Task: estimate the ML-r²SCAN result for cubic F64PbSi15 (#215).
Answer: conduction-band effective mass 3.2 m_0

Task: estimate the ML-r2SCAN+U result for tetragonal CoF4Mg (#141).
Answer: conduction-band effective mass 26.1 m_0

Task: estimate the ML-r2SCAN+rVV10 result for orthorhombic CaCl3Tl (#63).
Answer: conduction-band effective mass 0.71 m_0

Task: estimate the ML-r²SCAN result for triclinic F2Mg2O3Zn2 (#2).
Answer: conduction-band effective mass 0.38 m_0